Machine-learning estimates, not calculations

3C-SiC in F-43m, (Se(Si) + Cl(Si)) complex | estimated HSE06 | complex binding energy (EF at the CBM, > 0 is attractive) 1.49 eV
CdTe (cadmium telluride) in F-43m, interstitial carbon (C(i)) diffusion, zinc-blende, 2- charge state | ML-r²SCAN | migration barrier 0.89 eV
monoclinic ZrO2 in P2_1/c, (Mg(Zr) + Lu(Zr)) complex | ML-estimated HSE06 | complex binding energy (EF at midgap, > 0 is attractive) -0.27 eV
Si2N2O in Cmc21, Ca on Si's site next to interstitial Cl | surrogate HSE06 | complex binding energy (EF at the CBM, > 0 is attractive) -0.52 eV
rutile SnO2 in P4_2/mnm, (Li(i) + C(O)) complex | ML-estimated HSE06 | complex binding energy (neutral defects, > 0 is attractive) 1.28 eV
zinc-blende GaAs in F-43m, C on As's site next to interstitial K | ML-HSE06 | complex binding energy (EF at the CBM, > 0 is attractive) 0.31 eV
HfZrO4 (hafnium zirconium oxide) in Pc, (Hf(O) + F(O)) complex, an ordered alloy | surrogate HSE06 | complex binding energy (F(O)^{-} + Hf(O)^{2-} → (F(O)-Hf(O))^{3-}, > 0 is attractive) 1.07 eV
Al2O3 (aluminum oxide) in R-3c, vacancy-mediated bromine diffusion on the oxygen sublattice, corundum, 3+ charge state | ML-estimated HSE06 | migration barrier 2.52 eV
BeO in P63mc, Mo migration by the interstitial mechanism, wurtzite, charge +2 | ML-estimated r²SCAN | migration barrier 1.72 eV
hexagonal GeO2, (F(i) + C(Ge)) complex | surrogate HSE06 | complex binding energy (C(Ge)^{0} + F(i)^{+} → (C(Ge)-F(i))^{+}, > 0 is attractive) 1.54 eV
monoclinic Ga2O3, (Ta(Ga) + S(O)) complex | ML-estimated HSE06 | complex binding energy (EF at midgap, > 0 is attractive) -0.37 eV
diamond (C), (As(C) + Ag(C)) complex | ML-HSE06 | complex binding energy (Ag(C)^{3-} + As(C)^{+} → (Ag(C)-As(C))^{2-}, > 0 is attractive) 3.24 eV